Learned estimates of DFT results for known or invented materials (not first-principles results)

- YBi7W2Te2O24 in P1: ML-r²SCAN+U shear modulus 55 GPa
- melt-quenched amorphous 83GeO2–17SrO (mol%): ML-HSE06 (remark: a learned potential made the glass) predicted gap with tail states 4.51 eV
- Co(Be) alloy at 750 K: ML-r2SCAN free energy of segregation to grain boundaries -0.31 eV
- Ru19Pr5P12 in P-62m: ML-r2SCAN plasma frequency 1.98 eV
- Cu(Mn) alloy at 450 K: ML-r2SCAN free energy of segregation to grain boundaries -0.24 eV
- Bi2Si3O9(100) surface in P4_332, from the bulk band edges: ML-r2SCAN ionization energy 6.75 eV
- Th6Y3N8(11-22) surface in P-31m: ML-r2SCAN work function 2.56 eV
- ordered Si0.5Ge0.5 in Imma, substitutional Al on the Si site (Al_Si): ML-r²SCAN with HSE06 band edges (remark: further charges may be stable) transition level above valence band (+1/0) 0.01 eV
- ordered Ca0.5Sr0.5O in R-3m: ML-r2SCAN static permittivity 16.2
- AlZn4Ca2Si3 in R-3m: ML-r2SCAN plasma frequency 4.07 eV
- I4/mmm Dy2O2Te(101) on F-43m GaAs(111)A, fit 3: ML-r²SCAN+rVV10 with HSE06 band edges (remark: 4f levels left out) valence offset (film less substrate) -0.57 eV
- Al5C3N(0001) grown on Au(100): ML-r²SCAN+rVV10 (remark: this method failed a lab check) work of separation 1.34 J/m²
- melt-quenched amorphous Ga15Ge19S66: an ML model of a learned potential density 2.76 g/cm³
- Ga4In2Cd3Se12 in C222, Cd vacancy (V_Cd), growth conditions giving the lowest defect formation energy: ML-r²SCAN with HSE06 band edges (remark: further charges may be stable) formation energy with Fermi level in mid gap 1.20 eV
- RhAg4Ga4Zn7Na2 in P3m1: ML-r2SCAN shear modulus 25.6 GPa
- Be2GeC2(102) surface in P4_2/nmc: ML-r2SCAN surface energy 1.49 J/m2